Estimated by a model fitted to DFT

estimated r2SCAN+rVV10 run on hcp Lu(10-10) deposited on cubic VH2(111) finished: work of separation = 2.48 J/m²